Estimates, from a fitted model

Columns: ML-estimated bandgap [electron volts]; ML-estimated Debye temperature [K]; ML-estimated highest phonon frequency [cm-1]; ML-estimated dielectric constant; ML-estimated average volume per atom [Å³]
GeSb is 0.63 220 214 20.5 26.3
K3MoClO4 [P4/nmm] is 4.6 240 899 6.1 20.6
Ba2AgMoP5O17 is 2.4 370 1231 8.5 13.89
Pd2I2O7 is 1.5 220 776 7.9 15.21
Ga4Te3 is 1.1 220 235 21.3 27.3
TaPb3O4F3 is 3.7 210 820 59 16.09
LiBr0.88Cl0.12 is 7.3 270 205 12.9 20.6
Rb2Sn2Hg3Te8 is 1.1 120 201 13.8 36.2
NaGeAsP2S8 is 2.6 220 578 9.3 23.7
Sc0.2ZnHgTe1.8 is 1.0 160 238 16.4 29.2
K4Sr2ErNb5O18 is 3.5 440 862 48.1 14.17
Eu0.05Ba0.95Se is 3.0 200 132 12.0 35.5
Ag3As0.68In0.32S3 is 1.9 150 367 18.1 21.1
HgAgAsO3 is 2.4 190 726 11.8 15.54
NbPO4 is 3.1 450 1132 14.2 12.68
RbCeSe0.5S1.5 is 2.4 220 262 10.5 30.7